Estimates, from a fitted model

Columns: ML-estimated band gap [electron-volts]; ML-estimated Debye temperature [K]; ML-estimated volume modulus [GPa]
Ag2GeSe2Te is 0.80, 159, 42
KYO2 is 6.05, 463, 80
Ba2O7P3 is 5.76, 291, 39
Ca5Ga4S7Te4 is 2.22, 230, 42
CF2La2 (space group P-3m1, No. 164) is 1.22, 326, 79
Y0.6Bi1.4CdSe4 is 0.78, 188, 46
Li2NiO8Sn3 is 3.36, 498, 140
Li0.6Sn2P0.2As1.8 is 0.76, 237, 43